Estimates, from a fitted model

# ML-estimated bandgap [eV]; ML-estimated volume per atom [Å³]; ML-estimated thermal conductivity [W/(m K)]; ML-estimated Debye temperature [kelvin]; ML-estimated enthalpy of formation [eV/at.]
TlPb2I5 = 2.4, 39.7, 0.34, 101, -0.62
AgInO1.45S0.55 = 1.8, 15.68, 1.7, 245, -1.07
K8Tl10Cd = 0.41, 37.2, 1.3, 120, -0.19
Cu2ZnSn0.4Ge0.6S4 = 1.8, 19.24, 2.8, 330, -0.57
Be2Tl4PbSe5 = 1.3, 26.1, 0.41, 129, -0.52
BaZrN0.5As1.5 = 0.55, 25.2, 1.7, 252, -1.29
CsGeI6S3Sb3 = 1.7, 35.9, 0.34, 134, -0.48
K0.12Cs1.88Ti2S9 = 1.8, 26.6, 0.9, 207, -1.12